# Surrogate-model predictions (not first-principles results)

Ta₂IrRuO₈ (space group Cmmm, No. 65) by ML-r²SCAN => maximum sphere-projected spin moment 0.46 μB
ZrMgAu₄ (space group I4/mmm, No. 139) by ML-r²SCAN => ρ_calc 13.9 g/cc